Rough figures, taken from calculations and perturbed at random.

If approximate HSE06 + spin-orbit coupling is used for the Ge/Si₀.₅Ge₀.₄₀₆₂₅Sn₀.₀₉₃₇₅ heterojunction, strained to Ge (001), the resulting VBO (first layer relative to the second layer) is about 0.40 eV.
Density functional theory with approximate HSE06 puts the (+2/0) level's depth below the conduction band minimum for Se on P's site next to Si on In's site in zinc-blende InP (F-43m) (remark: at or just beyond a band edge in HSE06) at -0.04 eV.
Within the approximate r2SCAN+rVV10 with HSE06 band edges approximation, the VBO (bottom layer relative to the top layer) for a SnS/PdSe₂ heterobilayer (remark: this method failed a lab check: barrier for holes) takes the value -0.7 eV.
Based on approximate HSE06, the (+3/+1) level relative to the valence band maximum for aluminum replacing gallium paired with a native gallium interstitial (Al_Ga–Gaᵢ) in GaN (remark: Al_Ga–Ga_i(+3) has rearranged away from the named sites; the host may rearrange around Al_Ga–Ga_i(+1)) is estimated at about 2.23 eV.
As for Ca migration by the interstitial mechanism in SiC (P63mc, 4H, charge +2), the upper bound on the 3D migration barrier with approximate r²SCAN comes out at 3.0 eV.
